Machine-learning estimates, not calculations

{"compound": "Cu(111) on a FeRh(110) substrate", "method": "ML-estimated r²SCAN+rVV10", "work of separation [J/m²]": 3.59}
{"compound": "Ti2C(111) on a HgIn(10-14) substrate", "method": "ML-estimated r²SCAN+rVV10", "work of separation [J/m²]": 2.81}
{"compound": "CoGa(110) on a Mg2NF(001) substrate", "method": "ML-estimated r²SCAN+rVV10", "remark": "this method failed a lab check: work of separation", "work of separation [J/m²]": 1.23}
{"compound": "K2SO4(100) on a SiS2(100) substrate", "method": "ML-estimated r²SCAN+rVV10", "work of separation [J/m²]": 0.25}
{"compound": "In(101)–W2C(111) interface", "method": "ML-estimated r²SCAN+rVV10", "remark": "this method has passed no lab check, and failed one on pairs that react", "work of separation [J/m²]": 2.35}
{"compound": "Pm-3m NbRh3(100) on P6/mmm ZrB2(0001)", "method": "ML-estimated r²SCAN+rVV10", "work of separation [J/m²]": 5.84}
{"compound": "La(111) on Al-ended Ti2AlC(0001) (211 MAX structure)", "method": "ML-estimated r²SCAN+rVV10", "remark": "this method has passed no lab check, and failed one on pairs that react", "work of separation [J/m²]": 2.22}
{"compound": "Fm-3m HoAs(100) on Pnnm InS(010)", "method": "ML-estimated r²SCAN+rVV10", "remark": "this method failed a lab check: work of separation", "work of separation [J/m²]": 0.69}
{"compound": "Fm-3m NaCl(100) on F-43m CdSe(100)", "method": "ML-estimated r²SCAN+rVV10", "work of separation [J/m²]": 0.26}
{"compound": "RhTe(10-10) on a Gd3BiO3(100) substrate", "method": "ML-estimated r²SCAN+rVV10", "remark": "this method failed a lab check: work of separation", "work of separation [J/m²]": 1.21}
{"compound": "Ti3AlN(111) on a SrZnO2(001) substrate", "method": "ML-estimated r²SCAN+rVV10", "remark": "this method failed a lab check: work of separation", "work of separation [J/m²]": 3.29}
{"compound": "PtIn2(111) on a MgBe2N2(0001) substrate", "method": "ML-estimated r²SCAN+rVV10", "remark": "this method failed a lab check: work of separation", "work of separation [J/m²]": 0.46}
{"compound": "Cmce Ga(111) on Pm-3m LaMg(100)", "method": "ML-estimated r²SCAN+rVV10", "work of separation [J/m²]": 2.72}
{"compound": "LaRh(010) on a NiSi2(111) substrate", "method": "ML-estimated r²SCAN+rVV10", "work of separation [J/m²]": 2}
{"compound": "VIr3(111) on a Mg2Si(111) substrate", "method": "ML-estimated r²SCAN+rVV10", "remark": "this method failed a lab check: work of separation", "work of separation [J/m²]": 2.57}
{"compound": "Ba(110)–LiNbO3(11−20) interface", "method": "ML-estimated r²SCAN+rVV10", "remark": "this method failed a lab check: a work of adhesion's change between two substrates", "work of separation [J/m²]": 1.48}